A fitted model's guesses for known or invented materials.

We ran ML-r2SCAN+rVV10 on C8H9NO4S (P-1, no. 2) and found that its formation energy is -0.3 eV per atom.

When PdPtTe3 (R-3m) is calculated with ML-r2SCAN+rVV10, the formation energy is -0.4 eV per atom.